Rough figures, taken from calculations and perturbed at random.

The table lists the approximate r2SCAN+rVV10 work of separation for cubic ZrB12(110) grown on cubic Lu2Ti2O7(110) (remark: this method failed a lab check: work of separation) as 0.51 J/m².
For tetragonal PbTiO3(100) grown on monoclinic ZnAs2(100), the work of separation expected from approximate r2SCAN+rVV10 is 0.63 J/m².
The short answer is that the approximate r2SCAN+rVV10 work of separation for CoAl(110) on YF3(001) (remark: this method failed a lab check: a work of adhesion's change between two substrates) is about 0.62 J/m².
Q: What is the approximate r2SCAN+rVV10 work of separation for Sn(100) on Y2Si2O7(110) (thortveitite structure) (remark: this method failed a lab check: a work of adhesion's change between two substrates)? A: about 0.81 J/m².
Result for CuPd(110) on W-terminated WC(0001), approximate r2SCAN+rVV10 level, work of separation: 4.3 J/m².
Note on cubic LaP(100) grown on cubic YNiBi(100): work of separation with approximate r2SCAN+rVV10 is 1.69 J/m².
The approximate r2SCAN+rVV10 prediction for the work of separation of tetragonal Ta4N5(100) grown on δ-TaNi3(010) is 4.1 J/m².
Evaluating the work of separation for cubic CoSi2(110) grown on tetragonal CuAlS2(110) (remark: this method failed a lab check: work of separation) with approximate r2SCAN+rVV10 gives about 1.8 J/m².
When hexagonal Sc5Ge3(10-11) grown on tetragonal CoSn2(101) is treated with approximate r2SCAN+rVV10, the work of separation is about 1.91 J/m².
The approximate r2SCAN+rVV10 number for the work of separation of hexagonal CaP(10-10) grown on trigonal Ho2O2Se(01-11) is about 1.53 J/m².
If approximate r2SCAN+rVV10 is used for Cmcm TaB(001) on P63/mmc MoTe2(0001) (remark: this method failed a lab check: work of separation), the resulting work of separation is about 1.4 J/m².
Applied to L12 VRh3(110) grown on cubic HfRu(110), approximate r2SCAN+rVV10 gives the work of separation as about 4.56 J/m².
Checked the approximate r2SCAN+rVV10 work of separation for bilayer ZrCl2 and got 0.30 J/m².
Density functional theory with approximate r2SCAN+rVV10 puts the work of separation for I4/mmm Sr4P2O(001) on Pmn21 Ag3PS4(100) at 1.19 J/m².
Our approximate r2SCAN+rVV10 estimate of the work of separation for cubic Ar(100) grown on cubic CaSe(100) is about 0.23 J/m².
